Task: estimate the ML-r2SCAN+rVV10 with HSE06 band edges result for HfS2 monolayer contacted by Bi(01-12) (remark: this method failed a lab check).
Answer: electron Schottky barrier 0.26 eV

Q: What does ML-r2SCAN+rVV10 with HSE06 band edges give for WSSe monolayer (Se side down) contacted by graphite (remark: this method failed a lab check)?
A: The electron Schottky barrier is 1.21 eV.

Q: What does ML-r2SCAN+rVV10 with HSE06 band edges give for PtTe2 monolayer contacted by VSe2 (remark: this method failed a lab check)?
A: The electron Schottky barrier is 0.83 eV.

Q: What does ML-r2SCAN+rVV10 with HSE06 band edges give for PdS2 monolayer contacted by Ca2N (remark: this method failed a lab check)?
A: The electron Schottky barrier is 0.69 eV.

Q: What does ML-r2SCAN+rVV10 with HSE06 band edges give for PbI2 monolayer contacted by Ti2CCl2 (remark: this method failed a lab check)?
A: The electron Schottky barrier is 0.56 eV.

Task: estimate the ML-r2SCAN+rVV10 with HSE06 band edges result for phosphorene monolayer contacted by Cr(110) (remark: this method failed a lab check).
Answer: electron Schottky barrier 0.63 eV

Q: What does ML-r2SCAN+rVV10 with HSE06 band edges give for α-In2Se3 monolayer (octahedral In down) contacted by CoSi2(111) (remark: this method failed a lab check)?
A: The electron Schottky barrier is -0.38 eV.

Q: What does ML-r2SCAN+rVV10 with HSE06 band edges give for WSe2 monolayer contacted by Ni(100) (remark: this method failed a lab check)?
A: The electron Schottky barrier is 0.84 eV.

Task: estimate the ML-r2SCAN+rVV10 with HSE06 band edges result for TiS3 monolayer contacted by HfN(100) (remark: this method failed a lab check).
Answer: electron Schottky barrier 0.07 eV

Q: What does ML-r2SCAN+rVV10 with HSE06 band edges give for GaS monolayer contacted by TaN(110) (remark: this method failed a lab check)?
A: The electron Schottky barrier is 1.17 eV.

Q: What does ML-r2SCAN+rVV10 with HSE06 band edges give for GaTe monolayer contacted by Pb(111) (remark: this method failed a lab check)?
A: The electron Schottky barrier is 0.44 eV.

Task: estimate the ML-r2SCAN+rVV10 with HSE06 band edges result for monolayer MoSe2 on Cd(10-10) (remark: this method failed a lab check).
Answer: electron Schottky barrier 0.55 eV

Q: What does ML-r2SCAN+rVV10 with HSE06 band edges give for BiOCl monolayer contacted by WSi2(110) (remark: this method failed a lab check)?
A: The electron Schottky barrier is -0.42 eV.

Task: estimate the ML-r2SCAN+rVV10 with HSE06 band edges result for MoSi2N4 monolayer contacted by TaS2 (remark: this method failed a lab check).
Answer: electron Schottky barrier 1.99 eV

Q: What does ML-r2SCAN+rVV10 with HSE06 band edges give for Bi2Se3 monolayer contacted by HfSiS (remark: this method failed a lab check)?
A: The electron Schottky barrier is -0.56 eV.

Task: estimate the ML-r2SCAN+rVV10 with HSE06 band edges result for HfS2 monolayer contacted by Ag(100) (remark: this method failed a lab check).
Answer: electron Schottky barrier 0.25 eV

Q: What does ML-r2SCAN+rVV10 with HSE06 band edges give for ZrNCl monolayer contacted by Re(0001) (remark: this method failed a lab check)?
A: The electron Schottky barrier is 0.08 eV.

Task: estimate the ML-r2SCAN+rVV10 with HSE06 band edges result for WSi2N4 monolayer contacted by NbN(100) (remark: this method failed a lab check).
Answer: electron Schottky barrier 0.07 eV

Q: What does ML-r2SCAN+rVV10 with HSE06 band edges give for MoTe2 monolayer contacted by ZrTe2 (remark: this method failed a lab check)?
A: The electron Schottky barrier is 1.17 eV.

Q: What does ML-r2SCAN+rVV10 with HSE06 band edges give for BiOBr monolayer contacted by PtTe (remark: this method failed a lab check)?
A: The electron Schottky barrier is -0.04 eV.

Task: estimate the ML-r2SCAN+rVV10 with HSE06 band edges result for MoSSe monolayer (Se side down) contacted by Rh(100) (remark: this method failed a lab check).
Answer: electron Schottky barrier 1.04 eV

Task: estimate the ML-r2SCAN+rVV10 with HSE06 band edges result for Bi2Te3 monolayer contacted by Sn(100) (remark: this method failed a lab check).
Answer: electron Schottky barrier -0.65 eV

Q: What does ML-r2SCAN+rVV10 with HSE06 band edges give for BiOBr monolayer contacted by IrTe2 (remark: this method failed a lab check)?
A: The electron Schottky barrier is 0.17 eV.

Q: What does ML-r2SCAN+rVV10 with HSE06 band edges give for WSi2N4 monolayer contacted by graphite (remark: this method failed a lab check)?
A: The electron Schottky barrier is 1.62 eV.